Surrogate-model predictions

MgCl₂(0001)/BaHBr(001) interface by estimated r2SCAN+rVV10 → work of separation 0.2 J/m²
InSb(110)/Ca₃PN(110) interface by estimated r2SCAN+rVV10 → work of separation 1.13 J/m²
CdSnP₂(101)/AlInAs₂(100) [zincblende (110)] interface by estimated r2SCAN+rVV10 → work of separation 0.97 J/m²
I4/mmm VNi3(101) on P6/mmm YbSi2(10-11) by estimated r2SCAN+rVV10 → work of separation 3.71 J/m²
Mn₂Au(103)/Na₃AgO₂(011) interface by estimated r2SCAN+rVV10 (remark: this method failed a lab check: work of separation) → work of separation 1.62 J/m²
P6/mmm BaAg5(11-21) on Pbam Pb3O4(100) by estimated r2SCAN+rVV10 (remark: this method failed a lab check: work of separation) → work of separation 1.22 J/m²
Pnma SnSe(100) on I4122 CdAs2(100) by estimated r2SCAN+rVV10 → work of separation 0.59 J/m²
TaN(10-10) [P-6m2]/YPd₃(111) interface by estimated r2SCAN+rVV10 → work of separation 2.19 J/m²
MgGeN₂(010)/Cu₂ZnSnS₄(100) interface by estimated r2SCAN+rVV10 → work of separation 1.11 J/m²
Pm-3m LaPb3(110) on P-3m1 MgCl2(0001) by estimated r2SCAN+rVV10 (remark: this method failed a lab check: work of separation) → work of separation 0.23 J/m²
P-421c Pd4S(100) on P21/m HfSe3(001) by estimated r2SCAN+rVV10 (remark: this method failed a lab check: work of separation) → work of separation 1.34 J/m²
Pnma PtSi(101) on P6/mmm ScB2(0001) by estimated r2SCAN+rVV10 → work of separation 3.92 J/m²
HfGeO₄(001)/Ni(111) interface by estimated r2SCAN+rVV10 (remark: this method failed a lab check: a work of adhesion's change between two substrates) → work of separation 1.31 J/m²
CrSb(10-10)/Ho(10-10) interface by estimated r2SCAN+rVV10 → work of separation 2.46 J/m²
NiGe(101)/ZrMo₂(110) interface by estimated r2SCAN+rVV10 → work of separation 4.2 J/m²
Co₂MnGe(100)/FePt(101) interface by estimated r2SCAN+rVV10 → work of separation 4.37 J/m²